Estimates, from a fitted model

compound | ML-estimated band gap [electron volts]
ScAgTe2: 0.79
NaMgSn0.1As0.9: 1.2
Zn0.88Ca0.12O (P63mc, #186): 3.4
RbLaGeS4: 3.4
Rb3Sb2I2.57Br6.43: 2.2
Li0.01Ag0.99FeO2.058: 1.8
Tl2Se0.99S2.01: 1.3
CsTeCl3: 2.3
Cs2Zn3Se4: 3.2
Mo0.67W0.33S2: 2.0
Rb3Ru2AsSe11: 1.2
DyMn2BiO6: 1.0
WS1.445Gd0.255Te0.32: 0.78
PbMo0.65W0.35O4: 3.5
Ag3SN0.9Al0.1O3: 2.3
Li0.3K0.4Ta0.6S2 (P63/mmc, #194): 1.3
AgAl0.1Ga0.9S2: 2.7
CsRbBi8Se13: 0.52
FeGa2.86C0.14: 0.40
AgBi0.94P0.06Se2: 0.53
Zr0.43Ta1.57N3.03O0.12: 1.5
Tl2ZnGeSe4: 1.5
SmMg2TaO6: 4.7
K5YBe3PdO8: 2.4
AsS0.8O0.2: 2.2
SrNiSO: 1.0
FeGa2.66Al0.34: 0.40
Cd3Rb2Se8Sn2: 1.9
HgCo2O4 (Fd-3m, #227): 1.6
Sr(GaSe2)2: 2.9
Cd0.05In0.96Te0.04As0.95: 0.55
Ca4SiO6: 5.8